Estimated by a model fitted to DFT

wurtzite aluminum nitride (P6_3mc), Va_Al-Mn_i associate by surrogate hybrid DFT (HSE06) (remark: shallow levels aren't counted) → (+3/+2) thermodynamic transition level above the valence band edge 0.31 eV
InGaZnO4 (P2/m), As on O's site next to Ba on In's site, an ordered alloy by estimated hybrid DFT (HSE06) (remark: shallow levels aren't counted) → (+2/0) thermodynamic transition level above the valence band edge 1.79 eV
rhombohedral LAO (R-3c), Be_Al-Be_i associate by ML-hybrid DFT (HSE06) (remark: shallow levels aren't counted) → (+3/+2) thermodynamic transition level above the valence band edge 0.21 eV
rutile titania (P4_2/mnm), Cu_Ti-H_i associate by ML-hybrid DFT (HSE06) (remark: shallow levels aren't counted) → (+1/0) thermodynamic transition level above the valence band edge 0.41 eV
β-silicon nitride, Ca_Si-H_i associate by ML-hybrid DFT (HSE06) (remark: shallow levels aren't counted) → (+1/0) thermodynamic transition level above the valence band edge 0.65 eV
wurtzite zinc(II) oxide (P6_3mc), Al_Zn-C_O associate by ML-estimated hybrid DFT (HSE06) (remark: shallow levels aren't counted) → (+1/0) thermodynamic transition level above the valence band edge 1.19 eV
diamond cubic silicon, Ag_Si-Pt_Si associate by surrogate hybrid DFT (HSE06) (remark: shallow levels aren't counted) → (0/-1) thermodynamic transition level above the valence band edge 0.62 eV
ZB indium(III) phosphide, Ca_In-Ga_P associate by ML-predicted hybrid DFT (HSE06) (remark: shallow levels aren't counted) → (+3/+1) thermodynamic transition level above the valence band edge 0.36 eV
wurtzite BeO (P63mc), Cu on Be's site next to I on O's site by surrogate hybrid DFT (HSE06) (remark: shallow levels aren't counted) → (+2/+1) thermodynamic transition level above the valence band edge 1 eV
2H-WSe2 (P63/mmc), Re on W's site next to Re on W's site by ML-predicted hybrid DFT (HSE06) (remark: shallow levels aren't counted) → (+2/+1) thermodynamic transition level above the valence band edge 0.49 eV
rutile germania, Al_Ge-W_Ge associate by ML-predicted hybrid DFT (HSE06) (remark: shallow levels aren't counted) → (0/-1) thermodynamic transition level above the valence band edge 3.73 eV
zinc-blende gallium(III) phosphide, Li_Ga-Fe_i associate by estimated hybrid DFT (HSE06) (remark: shallow levels aren't counted) → (0/-1) thermodynamic transition level above the valence band edge 0.42 eV
2H-molybdenum disulphide, Sc_Mo-Si_S associate by ML-hybrid DFT (HSE06) (remark: shallow levels aren't counted) → (+1/0) thermodynamic transition level above the valence band edge 0.11 eV
hexagonal La2O3 (P-3m1), C on O's site next to Fe on La's site by estimated hybrid DFT (HSE06) (remark: shallow levels aren't counted) → (+6/+5) thermodynamic transition level above the valence band edge 1.44 eV
C (Fd-3m), Ag on C's site next to interstitial H by surrogate hybrid DFT (HSE06) (remark: shallow levels aren't counted) → (-1/-2) thermodynamic transition level above the valence band edge 3.39 eV
cubic CeO2, Fe on Ce's site next to Sb on Ce's site by surrogate hybrid DFT (HSE06) (remark: shallow levels aren't counted) → (+3/+2) thermodynamic transition level above the valence band edge 0.33 eV